A fitted model's guesses for known or invented materials.

When the (110) surface of SrCa2Ge (Cmcm) is calculated with ML-r2SCAN, the surface energy per unit area is 0.5 J/m². When the PuLa$_2$Rb$_3$O$_6$ (110) surface (#12) (from the bulk band edges) is calculated with ML-HSE06, the ionisation energy is 2.5 eV. When a-As$_4$Ge$_{20}$In$_{76}$ is calculated with ML-r²SCAN with HSE06's shift (remark: a learned potential made the glass; this method failed a lab check), the predicted E$_{Tauc}$ is 0.6 eV. When IrAs$_3$(100) with a Ru(10-11) overlayer is calculated with ML-r²SCAN+rVV10 (remark: this method failed a lab check), the work of separation is 3.3 J/m². When CuOs$_3$Ba$_8$ (#166) is calculated with ML-r²SCAN+rVV10, the bulk modulus is 14 GPa. When melt-quenched amorphous Ga$_{13}$S$_{12}$Se$_{75}$ is calculated with ML-HSE06 (remark: a learned potential made the glass), the predicted bandgap energy with band tails omitted is 1.9 eV. We ran ML-r2SCAN on NbSn2 on ZnO(0001) and found that its interfacial energy γ is -0.1 J/m². When the interface between SrVO$_3$ and GaN(000-1) is calculated with ML-r2SCAN, the interfacial energy γ is 0.2 J/m². We ran ML-r2SCAN on Sc6CuAg5 (Immm) and found that its bare plasma frequency ω$_{pl}$ is 4.6 eV. We ran ML-r²SCAN+rVV10 with HSE06 band edges on Au(111) deposited on Ca$_2$SiO$_4$(100) (remark: this method failed a lab check) and found that its n-type SBH is 3.8 eV. We ran ML-r2SCAN on H in Ag at 900 K and found that its grain-boundary segregation free energy ΔG$_{seg}$ is 0.0 eV. We ran ML-r2SCAN on a-SiO$_2$/a-HfO$_2$ (oxide layer: 50% Rb + 50% In) (remark: a learned potential made the glass; this method failed a lab check; the HfO2 is largely crystalline) and found that its gate threshold voltage shift is -1.23 V. We ran ML-r2SCAN on melt-quenched amorphous K$_{0.7}$Ta$_{0.3}$O$_x$N$_y$ (N/(N+O) = 0.32) (remark: a learned potential made the glass) and found that its static dielectric constant is 11. We ran ML-HSE06 on Ti$_3$N$_2$ (#71) and found that its predicted electronic band gap is 0.0 eV. When the Ir$_2$TiScSbTe (100) surface (#115) is calculated with ML-r2SCAN, the surface energy per unit area is 1.5 J/m². When BaLaGa8Si2Ag8 (P4mm) is calculated with ML-r2SCAN, the bulk modulus is 77 GPa. When a selenium vacancy in Ga$_2$MnSeS$_3$ (#1) is calculated with ML-r²SCAN+rVV10 with HSE06 band edges (remark: further charges may be stable), the acceptor ionization energy (0/−1) is 2.3 eV. We ran ML-r²SCAN+D3 on amorphous Ge25Sb10S52Se13 (remark: a learned potential made the glass) and found that its form. energy is -0.2 eV/atom. We ran ML-r²SCAN+rVV10 with HSE06 band edges on lithium replacing zinc in ZnTbCsSe$_3$ (#63) (remark: further charges may be stable; 4f levels left out) and found that its acceptor ionization energy (0/−1) is 0.3 eV. We ran ML-r²SCAN with HSE06 band edges on a gadolinium vacancy in VZr$_6$GdO$_{16}$ (#1) (remark: further charges may be stable) and found that its donor level (+1/0) above E$_v$ is 1.2 eV. We ran ML-r²SCAN+rVV10 on amorphous Si74Fe21Mg5 oxynitride with 59% N (remark: a learned potential made the glass) and found that its E-modulus is 164 GPa. When a BiNbO$_4$(010)/Ba$_2$PbO$_4$(110) stack is calculated with ML-r²SCAN+rVV10 with HSE06 band edges, the valence band offset of BiNbO$_4$ with respect to Ba$_2$PbO$_4$ is -0.1 eV. We ran ML-HSE06 on melt-quenched amorphous Ga$_{31}$Ge$_{19}$S$_{38}$Te$_{12}$ (remark: a learned potential made the glass) and found that its predicted bandgap energy with band tails omitted is 2.1 eV. We ran ML-r2SCAN on a solid solution of zirconium in gold at a temperature of 550 K and found that its grain-boundary segregation free energy ΔG$_{seg}$ is -0.2 eV. We ran ML-r²SCAN+rVV10 on arsenene monolayer in contact with Co(10-10) and found that its unrelaxed work of adhesion is 2.0 J/m². When indium replacing cadmium in ordered CdSiAs$_{1.5}$P$_{0.5}$ (#5) (at the allowed chemical potentials that minimize its formation energy) is calculated with ML-r²SCAN+rVV10 with HSE06 band edges (remark: further charges may be stable), the defect formation energy with E$_F$ halfway between the VBM and CBM is 0.4 eV. We ran ML-r²SCAN+rVV10 with HSE06 band edges on Pd(111)/rutile-type GeO$_2$(101) and found that its n-type SBH is 1.0 eV. We ran ML-r2SCAN on the Mg–Fe exchange defect in Cu$_2$Fe$_3$Mg$_3$Ba$_2$O$_{10}$ (#2) (charge: 0) and found that its energy cost of swapping two nearby atoms is 0.2 eV. When the GaRu$_3$ (221) surface (#225) is calculated with ML-r2SCAN, the work function Φ is 4.7 eV. When the Ir$_5$Co$_2$ (001) surface (#1) is calculated with ML-r2SCAN, the r²SCAN adsorption energy of H is -0.6 eV. We ran ML-r2SCAN on ordered Sr$_{0.5}$Ba$_{0.5}$InSiN$_3$ (#1) (for T = 300 K) and found that its κ$_L$ (isotopically pure) is 5 W/m-K. When VLi$_2$TeO$_6$ (#34) is calculated with ML-r2SCAN (remark: without LO-TO splitting), the highest optical phonon frequency at Γ is 824 1/cm.